Estimates, from a fitted model

# ML-estimated band gap [electronvolts]; ML-estimated thermal conductivity [W/(m K)]
Mg7Ag4O24P6, 4.77, 2.12
BaCu1.09In0.91P2, 0.84, 2.15
RbYW2O6, 0.85, 4.30
LiSeH4C4O6F3, 3.91, 1.45
Mg2Si0.1Ge0.9Se4, 2.12, 1.34
Ta3Cs3B2O12, 4.10, 1.91
PdCoLa2O6, 0.78, 2.92
SnLa1.6Y0.4Te4, 0.41, 0.66
Ag3KO2, 1.75, 1.02
CaCsPSe4, 2.70, 0.85
K2SbZnO6, 3.53, 2.34
GdLu2.96In0.04S6, 2.18, 1.48
Cr0.95Cd0.05Cl3, 2.19, 1.87
Sr3N0.92O0.06Sb0.84Nb0.16, 0.96, 1.34
SmErTe3, 0.73, 0.84
Ba3Fe2TeSe9, 0.85, 0.73
NdSmO2.8Se0.2, 3.78, 1.96
HgGa2O4, 2.98, 4.25
K1.8Li4.2Ni4C6O19 (R-3), 4.12, 3.14
Ga14Ca11O32, 4.71, 5.7
sodium zirconium oxide, 5.58, 4.18
Na2La2Fe2Te3O15, 2.34, 2.68
CdSiAg2Se4, 2.01, 0.430
Ag2BeGeS4, 2.89, 0.83